Surrogate-model predictions

Calculations on Im-3m Fe(110) on R-3c Al2O3(0001) with ML-r2SCAN+rVV10 (remark: this method failed a lab check: work of separation) yield a work of separation per unit area of 1.45 J m-2.
Calculations on PdTe (10-10) grown on TiAl (001) with ML-r2SCAN+rVV10 yield a work of separation per unit area of 3.21 J m-2.
Calculations on LaBi (100) grown on MgBr2 (0001) with ML-r2SCAN+rVV10 (remark: this method failed a lab check: work of separation) yield a work of separation per unit area of 0.22 J m-2.
With ML-r2SCAN+rVV10, we obtain for Im-3m Fe(110) on R-3m Sb(0001) a work of separation per unit area of 1.72 J m-2.
Calculations on Pd (111) grown on Ag (100) with ML-r2SCAN+rVV10 yield a work of separation per unit area of 2.93 J m-2.
Calculations on Pm-3m PrB6(111) on R-3m Sb2Te3(0001) with ML-r2SCAN+rVV10 (remark: this method failed a lab check: work of separation) yield a work of separation per unit area of 0.41 J m-2.
With ML-r2SCAN+rVV10, we obtain for KYS2 (10-11) grown on SrCaSi (001) a work of separation per unit area of 0.69 J m-2.
With ML-r2SCAN+rVV10, we obtain for YGe3 (001) grown on NaInSe2 (01-12) (remark: this method failed a lab check: work of separation) a work of separation per unit area of 0.74 J m-2.
With ML-r2SCAN+rVV10, we obtain for NiS (11-20) grown on Re (10-10) a work of separation per unit area of 3.34 J m-2.
Calculations on PdSb2 (110) grown on HfB2 (10-11) with ML-r2SCAN+rVV10 yield a work of separation per unit area of 2.46 J m-2.
With ML-r2SCAN+rVV10, we obtain for LiTl (100) grown on PtP2 (110) (remark: this method failed a lab check: work of separation) a work of separation per unit area of 1.91 J m-2.
With ML-r2SCAN+rVV10, we obtain for P63/mmc Zr2InN(0001) on P-43n Ag3PO4(110) (remark: this method failed a lab check: work of separation) a work of separation per unit area of 3.45 J m-2.
With ML-r2SCAN+rVV10, we obtain for hexagonal Co (0001) grown on ZnSe2 (110) (remark: this method failed a lab check: work of separation) a work of separation per unit area of 2.11 J m-2.
Calculations on Fm-3m RbBr(110) on R-3m KLaTe2(10-14) with ML-r2SCAN+rVV10 yield a work of separation per unit area of 0.29 J m-2.
With ML-r2SCAN+rVV10, we obtain for Cr (110) grown on InNbO4 (010) (remark: this method failed a lab check: work of separation) a work of separation per unit area of 2.57 J m-2.
With ML-r2SCAN+rVV10, we obtain for LaSe (100) grown on MoO3 (100) (remark: this method failed a lab check: work of separation) a work of separation per unit area of 2.7 J m-2.
Calculations on Zn2SnO4 (001) [spinel (100)] grown on InAs (100) with ML-r2SCAN+rVV10 yield a work of separation per unit area of 1.48 J m-2.
With ML-r2SCAN+rVV10, we obtain for LaS (100) grown on YIr2 (100) a work of separation per unit area of 2.08 J m-2.
With ML-r2SCAN+rVV10, we obtain for Pd3Sn (100) grown on Ta2C (10-10) a work of separation per unit area of 5.05 J m-2.
With ML-r2SCAN+rVV10, we obtain for Fm-3m Au(111) on I4/mmm VNi3(001) a work of separation per unit area of 3.7 J m-2.
Calculations on ZrIr3 (111) grown on Zr (0001) with ML-r2SCAN+rVV10 yield a work of separation per unit area of 5.16 J m-2.
With ML-r2SCAN+rVV10, we obtain for Pd4S (001) grown on SrMoO4 (112) (remark: this method failed a lab check: work of separation) a work of separation per unit area of 1.04 J m-2.
Calculations on Si2CN4 (100) grown on PbF2 (110) with ML-r2SCAN+rVV10 yield a work of separation per unit area of 0.99 J m-2.
Calculations on BaHI (001) grown on HfS3 (001) with ML-r2SCAN+rVV10 yield a work of separation per unit area of 0.19 J m-2.
Calculations on Co2B (101) grown on Ca3SiO (100) with ML-r2SCAN+rVV10 (remark: this method failed a lab check: work of separation) yield a work of separation per unit area of 1.86 J m-2.
Calculations on Zr3AlN (001) grown on PtIn2 (111) with ML-r2SCAN+rVV10 yield a work of separation per unit area of 2.22 J m-2.
Calculations on TaB (111) grown on Pd4S (110) with ML-r2SCAN+rVV10 yield a work of separation per unit area of 4.67 J m-2.
Calculations on BiTi8O7 (010) grown on WC (10-11) with ML-r2SCAN+rVV10 yield a work of separation per unit area of 3.43 J m-2.
Calculations on CuScS2 (11-20) grown on Cu2CdSnTe4 (001) with ML-r2SCAN+rVV10 yield a work of separation per unit area of 0.98 J m-2.
Calculations on Zr3Te (101) grown on PtCoO2 (01-12) with ML-r2SCAN+rVV10 yield a work of separation per unit area of 3.26 J m-2.
With ML-r2SCAN+rVV10, we obtain for BiTi8O7 (010) grown on MnAl (001) a work of separation per unit area of 2.42 J m-2.
Calculations on CoGe (001) grown on monoclinic Al2O3 (100) with ML-r2SCAN+rVV10 (remark: this method failed a lab check: work of separation) yield a work of separation per unit area of 1.03 J m-2.